Estimates from a network trained on simulations for materials that may not exist (not calculations):

amorphous 69.3SiO<sub>2</sub>·22.2Al<sub>2</sub>O<sub>3</sub>·8.5Ta<sub>2</sub>O<sub>5</sub> by ML-r2SCAN+rVV10 (remark: a learned potential made the glass) => density 3.19 g/cm³
Cs<sub>2</sub>AuIF<sub>8</sub> (No. 71), antisite Au on the F sublattice by ML-r2SCAN with HSE06 band edges (remark: further charges may be stable) => transition level above valence band (0/-1) 2.83 eV
LiTlAs2S4 (C2) by ML-r2SCAN+rVV10 => mean electron effective mass 0.56 electron masses
Ho2MgSn2 (P4/mbm), (310) surface by ML-RPBE => adsorption energy of O by RPBE -2.71 eV